Values estimated by a neural network for real and hypothetical materials

HfSnS3 (space group Pnma), Zr_Hf defect | ML-r²SCAN+rVV10 with HSE06 band edges (remark: further charges may be stable) | acceptor ionization energy (−1/0): 1.7 eV
Bi2Sn3O9 (space group P6_3/m) | ML-r2SCAN (remark: without LO-TO splitting) | ω_max(Γ): 774 cm^-1
TiV11B8C4 (space group Cmmm) | ML-r2SCAN | orientation-averaged linear expansion coefficient α(300 K): 6 10⁻⁶/K
Pb0.5Sr0.5TiO3/YInO3, pseudomorphic on K0.5Ag0.5TaO3(001) | an ML model of a dielectric-dependent hybrid + spin-orbit coupling (remark: this method failed a lab check) | band offset VBM(first layer) − VBM(second layer): 0.9 eV
TlYS2(0001) surface (space group P6_3/mmc) | ML-r2SCAN | surface energy: 0.2 J/m2
Cs2CoO4 (space group Fd-3m) | ML-r²SCAN+U+rVV10 | estimated band gap E_g: 0.8 eV
amorphous Si58Mg42 oxynitride with 32% N | ML-r2SCAN (remark: a learned potential made the glass) | estimated bandgap with tail states: 3.3 eV
Sr5P3Ru6O25 (space group P-1) | ML-r²SCAN+rVV10 | estimated band gap E_g: 0.1 eV